## β-Al0.75In0.5Ga0.75O3–β-AlInxGa1−xO3 (x = 0.5) heterointerface, strained to β-Al0.75In0.5Ga0.75O3 (010)
an ML model of a dielectric-dependent hybrid + spin-orbit coupling results
remark: this method failed a lab check
band offset VBM(β-Al0.75In0.5Ga0.75O3) − VBM(β-AlIn0.5Ga0.5O3): 0.09 eV

## magnesium potassium nitride MgKN2 (space group Pnma)
ML-r²SCAN, quasi-harmonic to first order results
direction-averaged linear expansion coefficient αL(300 K) computed with the r2SCAN functional: 22.0 ×10⁻⁶ K⁻¹

## bilayer Al2Ge4O11
ML-r²SCAN+rVV10 results
remark: this method failed a lab check
work of separation W_sep: 0.335 J/m²

## yttrium zinc selenide Y2ZnSe4 (space group P63mc), vacancy on the Se sublattice, in the growth that favours it most
ML-r²SCAN+rVV10 with HSE06 band edges results
remark: further charges may be stable
formation energy with the Fermi level at midgap: 1.43 eV

## ZnInGaS4 (space group P21/m), (101) surface
ML-DFT (r2SCAN) results
surface energy per unit area: 0.35 J/m²

## amorphous Si80Zr20 oxynitride with 71% N
ML-r²SCAN+rVV10 results
remark: a learned potential made the glass
E: 180 GPa

## BTiF5 (space group C2/c)
ML-r²SCAN+U results
E_form: -3.27 eV per atom

## Ac6SiP2S3 (space group C2/m)
ML-r²SCAN+rVV10 results
bare plasma frequency ωpl: 3.55 eV